According to ML-r2SCAN+rVV10, glassy In14Ge8S78 (remark: a learned potential made the glass) has a volumetric mass density of 3.0 g/cm3.
According to ML-r2SCAN+rVV10, rhombohedral Zr2Cu6Pt9 (space group R-3) has a formation energy of -0.5 eV/atom.
According to ML-r2SCAN with HSE06 band edges, a K substitutional on Cs in monoclinic Cs3Zn2SbO6 (space group C2/m) (at the defect's most favorable μ limit) (remark: further charges may be stable) has an E_form (EF at midgap) of 0.2 eV.
According to ML-r2SCAN, glassy (P2O5)0.654(La2O3)0.215(PbO)0.131 (remark: a learned potential made the glass) has a static dielectric constant of 9.